Machine-learning estimates, not calculations

According to ML-r2SCAN+rVV10, the hexagonal Ru7B3(10-10)/orthorhombic chromium monoboride (010) interface has an ideal work of separation of 5.4 J m-2. At the ML-r2SCAN+rVV10 level, Fd-3m C(110) on Fm-3m SrO(100) shows an ideal work of separation of 0.7 J m-2. According to ML-r2SCAN+rVV10, the hexagonal Ta4AlC3(0001)/rhombohedral HgIn(10-14) interface has an ideal work of separation of 2.6 J m-2. At the ML-r2SCAN+rVV10 level, the rhombohedral Pd20Te7(01-12)/fcc rhodium(110) interface shows an ideal work of separation of 3.3 J m-2. At the ML-r2SCAN+rVV10 level, the tetragonal Zr3Te(100)/rock-salt lithium hydride (100) interface (remark: this method failed a lab check: work of separation) shows an ideal work of separation of 0.8 J m-2. According to ML-r2SCAN+rVV10, the tetragonal tantalum dioxide (101)/cubic SrPd2(111) interface has an ideal work of separation of 2.1 J m-2. According to ML-r2SCAN+rVV10, the trigonal silica(10-10)/tetragonal cadmium tin arsenide (110) interface has an ideal work of separation of 1.4 J m-2. At the ML-r2SCAN+rVV10 level, R-3 CaSnO3(01-12) on F-43m VFeSb(100) shows an ideal work of separation of 2 J m-2.